Surrogate-model predictions

[estimated HSE06] α-GaN, empty Ga lattice site directly beside the V_Ga defect (remark: shallow levels aren't counted): location of ε(+2/+1) above the valence band edge = 0.35 eV
[estimated HSE06] 4H-SiC, In at a site normally held by C with Ti on the Si sublattice as its nearest neighbour: binding energy of the neutral pair = 0.77 eV
[surrogate r2SCAN] In2O3 (Ia-3), Ni migration by the vacancy mechanism, bixbyite, on In's site, paired with a vacancy of In, charge -2: long-range migration barrier = 2.25 eV
[ML-HSE06] zircon (ZrSiO4), first-neighbour pair formed by the W_Zr substitutional defect and a single Li atom replacing Zr: energy gain upon Li_Zr(0) + W_Zr(+2) → Li_Zr–W_Zr(+2) = 0.27 eV
[ML-HSE06] wurtzite AlN, 1NN complex of Fe substituting for Al with S substituting for N (remark: shallow levels aren't counted): transition level below conduction band (0/-1) = 0.03 eV
[ML-estimated HSE06] monoclinic HfO2 (P21/c), Fe_i-N_i complex (remark: shallow levels aren't counted): (+1/0) level measured from the valence band maximum = 2.91 eV
[ML-estimated HSE06] HfZrO4 (Pc), complex of a single Zr vacancy and the W_Hf substitutional defect at nearest-neighbour separation, an ordered alloy (remark: shallow levels aren't counted): ε(-3/-4) referenced to the valence band edge = 4.31 eV
[ML-HSE06] La2O3, Cl_O–V_O pair carrying total charge +3, hexagonal: migration barrier = 0.8 eV
[ML-HSE06] α-Al2O3 (R-3c), In_Al substitution paired with In substituting for Al: binding energy with the Fermi level at the valence band's top = -0.09 eV
[ML-HSE06] monoclinic ZrO2 (P21/c), extra, interstitial N atom beside a Hf atom occupying a Zr site: reaction energy gain for Hf_Zr(0) + N_i(+1) → Hf_Zr–N_i(+1) = 0.01 eV
[surrogate HSE06] α-quartz SiO2 (P3221), vacant Si site with C on the O sublattice as its nearest neighbour: binding energy of the -2 complex = 5.29 eV
[ML-estimated HSE06] monoclinic Ga2O3, Cl_O substitution paired with interstitial Cr: energy lowering upon pairing, Cl_O(+1) + Cr_i(0) → Cl_O–Cr_i(+1) = 0.03 eV
[ML-estimated HSE06] zinc-blende GaAs, complex of one Zr atom in place of a host Ga atom and Fe substituting for Ga at nearest-neighbour separation: neutral-state association energy = 1.25 eV
[estimated HSE06] β-Si3N4, nearest-neighbour pair of the N vacancy and the La_Si substitutional defect: binding energy associated with La_Si(-1) + v_N(+1) → La_Si–v_N(0) = 3.35 eV
[surrogate HSE06] diamond cubic Si (Fd-3m), interstitial Be atom paired with one O atom in an interstitial position at nearest-neighbour distance: binding energy (positive if they attract) (between neutral defects) = 0.74 eV
[ML-estimated HSE06] cubic ZnS, Se on S's site next to interstitial H (remark: shallow levels aren't counted): energy of the +1/-1 transition above the valence band top = 2.21 eV
[ML-r2SCAN] Ge, 0 state of Se on the Ge site paired with a Ge vacancy, diamond-cubic: rate-limiting migration barrier = 1.45 eV